AgAuF6Sr [C2, No. 5]
functional: ML-r2SCAN shifted to the HSE06 gap
long-wavelength Δn: 0.80